Surrogate-model predictions

| crystal | functional | remark | result |
|---|---|---|---|
| P42/mbc SeO2(100) on P4/mmm Ca3BN3(110) | ML-predicted r2SCAN+rVV10 | - | ideal work of separation (W_sep) 0.98 J m-2 |
| rhombohedral RbNdO2(10-14)/rock-salt KF(100) junction | ML-predicted r2SCAN+rVV10 | - | ideal work of separation (W_sep) 0.74 J m-2 |
| pyrite-type PdSb2(100)/orthorhombic YF3(010) junction | ML-predicted r2SCAN+rVV10 | this method failed a lab check: work of separation | ideal work of separation (W_sep) 0.24 J m-2 |
| Pnnm CuSe2(101) on Fm-3m Ir2P(100) | ML-predicted r2SCAN+rVV10 | - | ideal work of separation (W_sep) 2.96 J m-2 |
| tetragonal ThOTe(001)/rhombohedral KSmS2(0001) junction | ML-predicted r2SCAN+rVV10 | - | ideal work of separation (W_sep) 0.2 J m-2 |
| tetragonal Ba3SiO5(112)/4H SiC(11-20) junction | ML-predicted r2SCAN+rVV10 | - | ideal work of separation (W_sep) 0.45 J m-2 |
| tetragonal InGaAs2(100) [zincblende (110)]/cubic CdSe(100) junction | ML-predicted r2SCAN+rVV10 | - | ideal work of separation (W_sep) 0.88 J m-2 |
| bcc Na(110)/hexagonal MnBi(10-10) junction | ML-predicted r2SCAN+rVV10 | - | ideal work of separation (W_sep) 1.06 J m-2 |
| Pm-3m LuPd(100) on Cmcm Hf3AlN(001) | ML-predicted r2SCAN+rVV10 | - | ideal work of separation (W_sep) 3.24 J m-2 |
| cubic LuMg(100)/hexagonal Ti(0001) junction | ML-predicted r2SCAN+rVV10 | - | ideal work of separation (W_sep) 3.14 J m-2 |
| cubic TiN(100)/trigonal Ti2O(01-11) junction | ML-predicted r2SCAN+rVV10 | - | ideal work of separation (W_sep) 2.39 J m-2 |
| rhombohedral Sb(01-15)/trigonal Ag2F(01-11) junction | ML-predicted r2SCAN+rVV10 | - | ideal work of separation (W_sep) 0.82 J m-2 |
| P63/mmc Zr(0001) on Pnma SrSnO3(001) | ML-predicted r2SCAN+rVV10 | this method failed a lab check: work of separation | ideal work of separation (W_sep) 4.3 J m-2 |
| fcc Cu(111)/cubic LaPt2(111) junction | ML-predicted r2SCAN+rVV10 | - | ideal work of separation (W_sep) 2.81 J m-2 |
| La(111) on top of ε-TaN-structured TaN(11−20) | ML-predicted r2SCAN+rVV10 | this method has passed no lab check, and failed one on pairs that react | separation work 2.84 J m-2 |
| orthorhombic Pd2B(010)/cubic GaAs(110) junction | ML-predicted r2SCAN+rVV10 | this method failed a lab check: work of separation | ideal work of separation (W_sep) 1.49 J m-2 |
| cubic HfC(100)/tetragonal Ba2ZnN2(001) junction | ML-predicted r2SCAN+rVV10 | this method failed a lab check: work of separation | ideal work of separation (W_sep) 0.86 J m-2 |
| rutile IrO2(100)/PbFCl-type BaHBr(001) junction | ML-predicted r2SCAN+rVV10 | this method failed a lab check: work of separation | ideal work of separation (W_sep) 1.26 J m-2 |
| monoclinic Ni5Ge3(100)/tetragonal BaTiO3(100) junction | ML-predicted r2SCAN+rVV10 | this method failed a lab check: work of separation | ideal work of separation (W_sep) 1.78 J m-2 |
| trigonal SnS2(0001)/monoclinic PrCuS2(001) junction | ML-predicted r2SCAN+rVV10 | - | ideal work of separation (W_sep) 0.32 J m-2 |
| cubic VN(100)/antiperovskite Ti3InN(100) junction | ML-predicted r2SCAN+rVV10 | - | ideal work of separation (W_sep) 4.83 J m-2 |
| hexagonal Tm(10-11)/hexagonal MnTe(0001) junction | ML-predicted r2SCAN+rVV10 | this method failed a lab check: work of separation | ideal work of separation (W_sep) 1.92 J m-2 |
| cubic Mo3Ga(111)/hexagonal Tm(0001) junction | ML-predicted r2SCAN+rVV10 | - | ideal work of separation (W_sep) 3.81 J m-2 |
| Fm-3m CoSi2(110) on P63/mmc AuSn(0001) | ML-predicted r2SCAN+rVV10 | - | ideal work of separation (W_sep) 2.25 J m-2 |